{"compound": "tetragonal AlTa2O6", "space_group": "P42/mnm", "method": "ML-r²SCAN shifted to the HSE06 gap", "birefringence at 589 nm": 0.8}